Estimates for ideal, clean interfaces

## R-3m NaInS2(10-11) on Fm-3m Na2Te(110)
ML-predicted r2SCAN+rVV10 results
work of separation: 0.4 J/m²

## Pm-3m TiIr3(100) on Cmcm Pd3S(001)
ML-predicted r2SCAN+rVV10 results
work of separation: 4.1 J/m²